At the ML-r²SCAN+rVV10 with HSE06 band edges level, Cmcm YSi(010) on P-4m2 InGaAs2(100) [zincblende (110)] (remark: this method failed a lab check) shows an Ec − EF at the interface of 0.15 eV. According to ML-r²SCAN+rVV10 with HSE06 band edges, an I4₁/amd Mo₂N(101) contact on I-42d CuGaSe₂(110) (remark: this method failed a lab check) has an Ec − EF at the interface of 0.51 eV. According to ML-r²SCAN+rVV10 with HSE06 band edges, a Fm-3m ScS(100) contact on C222₁ Y₃TaO₇(110) (remark: this method failed a lab check) has an Ec − EF at the interface of 0.58 eV. At the ML-r²SCAN+rVV10 with HSE06 band edges level, Fd-3m PrMg2(110) on Fm-3m HfO2(111) (remark: this method failed a lab check; 4f levels left out) shows an Ec − EF at the interface of 1.02 eV.